Formula	Space group	Method	Result
C2/c SrAl4O7(110) on Pa-3 SrN2O6(110)	-	ML-r²SCAN+rVV10 with HSE06 band edges	CBM of SrAl₄O₇ relative to SrN₂O₆ 1.30 eV
Ba₂BiCrO₆	R3̄m	ML-DFT-r2SCAN	volume 15.3 A^3/atom